Estimated by a model fitted to DFT

Crystal & System & Theory & Result \\
\hline
bixbyite Sc2O3 & vacant Sc site adjacent to Zn at a site normally held by Sc & ML-predicted HSE06 & binding energy of the -1 complex 0.6 eV \\
monoclinic HfO2 & single Li interstitial with one Li atom in an interstitial position as its nearest neighbour & ML-estimated HSE06 & pair binding energy at total charge 0 0.75 eV \\